Estimates, from a fitted model

compound | ML-estimated volume per atom [Å³/atom]
Sn2F3CVO3Cl2: 18.5
MgB2F8 (P21/c): 12.0
CuO$_2$Te$_4$H$_3$S (P2$_1$/c, No. 14): 19.7
FeAl$_3$(BO$_3$)$_4$: 8.7
C2CuH4IO2Te2: 18.0
Sc$_6$Se$_2$Cu (Pnma, No. 62): 21
Cs$_2$CdSi$_4$ (cesium cadmium silicide): 31
CoH$_9$C$_3$O$_4$F$_2$: 8.9
Ce16Au3Ge10: 27
Gd-Zr-Os compound GdZr$_2$Os$_2$: 20
La0.92Pr0.08 (P63/mmc): 37
EuIS: 31
AgTa(VO$_4$)$_2$: 13.4
Sr3LuB3O9: 12.7
Na0.7CoO1.94S0.06: 10.8
Sc$_2$Sn$_3$Ag$_2$O$_{10}$ (scandium tin silver oxide): 13.0
Cr$_{0.05}$NiMo$_{0.95}$P$_8$ (chromium nickel molybdenum phosphide) (P$\bar{3}$1c, No. 163): 14.5
Gd$_{0.64}$Y$_{0.36}$VO$_4$ (gadolinium yttrium vanadium oxide): 13.6
Ti-Fe-Sn compound Ti$_3$Fe$_2$Sn$_6$: 18.5
Fe$_2$(SO$_3$)$_3$: 12.9
RbAg$_2$Br$_3$ (rubidium silver bromide): 31
Ge3Te5: 32
Li2Cd3Si (P4332): 18.5
Rb$_2$MnSe$_2$O$_6$: 16.5